Machine-learning estimates for possibly hypothetical materials

Calculations on amorphous Al93La7 oxynitride with 20% N with ML-r2SCAN+rVV10 (remark: a learned potential made the glass) yield a gravimetric density of 3.4 g cm⁻³. With ML-r2SCAN+rVV10, we obtain for a-Si$_{47}$S$_{53}$ (remark: a learned potential made the glass) a gravimetric density of 2.0 g cm⁻³. With ML-r2SCAN+rVV10, we obtain for amorphous Sb29Te39As32 (remark: a learned potential made the glass) a gravimetric density of 5.7 g cm⁻³. With ML-r2SCAN+rVV10, we obtain for a-Ge$_{28}$Se$_{48}$S$_{24}$ (remark: a learned potential made the glass) a gravimetric density of 3.6 g cm⁻³. Calculations on amorphous 20.5Ta$_2$O$_5$–34.4TiO$_2$–33.1HfO$_2$–11.9Lu$_2$O$_3$ (mol%) with ML-r2SCAN+rVV10 (remark: a learned potential made the glass) yield a gravimetric density of 7.6 g cm⁻³. With ML-r2SCAN+rVV10, we obtain for amorphous 80.4SiO$_2$–13.8ZrO$_2$–5.8Al$_2$O$_3$ (mol%) (remark: a learned potential made the glass) a gravimetric density of 2.6 g cm⁻³. Calculations on a-Fe$_{10}$Ge$_9$Te$_{62}$Se$_{19}$ with ML-r2SCAN+rVV10 (remark: a learned potential made the glass) yield a gravimetric density of 5.3 g cm⁻³. Calculations on amorphous 73.3ZrO$_2$–13.6SiO$_2$–8.4HfO$_2$–4.7B$_2$O$_3$ (mol%) with ML-r2SCAN+rVV10 (remark: a learned potential made the glass) yield a gravimetric density of 5.2 g cm⁻³.